# Values estimated by a neural network (not simulated directly)

We ran ML-r2SCAN+rVV10 on Heusler Co2FeSi (110) on top of skutterudite IrSb3 (110) (remark: this method failed a lab check) and found that its W_sep is 2.40 J m-2.
When Ga5As3S3 [Pmm2] is calculated with ML-r2SCAN meta-GGA, the ε_∞ (r2SCAN) is 7.84.
When a (130)-oriented Ca5Fe4O11 surface [Pmn21] (from the bulk band edges) is calculated with ML-HSE06 hybrid DFT, the ionization potential is 5.19 eV.
When a Ca2N contact on AlN (000-1) is calculated with ML-r2SCAN with HSE06 band edges (remark: this method failed a lab check), the n-type SBH is 3.22 eV.
We ran ML-HSE06 hybrid DFT on CoInBiO3 [P21/m] and found that its estimated bandgap energy is 1.25 eV.
We ran ML-r2SCAN meta-GGA on CoCu3 [R-3] (remark: without LO-TO splitting) and found that its maximum zone-center phonon frequency (no LO-TO splitting) is 270 1/cm.
We ran ML-r2SCAN+rVV10 on Co (0001) in contact with OsO2 (101) (remark: this method failed a lab check) and found that its W_sep is 2.80 J m-2.
We ran ML-r2SCAN+rVV10 on La4PNSe2 [P2/m] and found that its ħω_p is 3.13 eV.
When the bcc Ta (111)/trigonal Pr2O2Se (0001) interface is calculated with ML-r2SCAN+rVV10 with HSE06 band edges (remark: this method failed a lab check; 4f levels left out), the n-type SBH is 0.71 eV.
When a-Si33.6Mg2.9O50.1N13.3 is calculated with ML-r2SCAN with HSE06's shift (remark: a learned potential made the glass; this method failed a lab check), the estimated E_g (Tauc) is 5.79 eV.
When CaW2O4 [Imm2] is calculated with ML-HSE06 hybrid DFT, the estimated bandgap energy is 1.23 eV.
We ran ML-r2SCAN meta-GGA on InAsZn2 [Fm-3m] and found that its estimated bandgap energy is 0.00 eV.
When amorphous silicon-tellurium-selenium (45 at.% Si, 31 at.% Te and 24 at.% Se) is calculated with ML-r2SCAN+rVV10 (remark: a learned potential made the glass), the modulus of elasticity in tension is 24.2 GPa.
We ran ML-r2SCAN meta-GGA on ScTi30N36 [P63/mmc] and found that its average linear thermal expansivity at room temperature is 7.6 ppm/°C.
When a GeSn (12.5% Sn)/SiGe (34.375% Ge) heterostructure, strained to Si0.90625Ge0.09375 (001) is calculated with ML-HSE06 + SOC (remark: this method failed a lab check), the CBO (Si0.65625Ge0.34375 − Ge0.875Sn0.125) is -0.14 eV.
We ran ML-r2SCAN meta-GGA on a dilute solid solution of tellurium in Ag and found that its impurity solution energy relative to its pure element is 0.27 eV.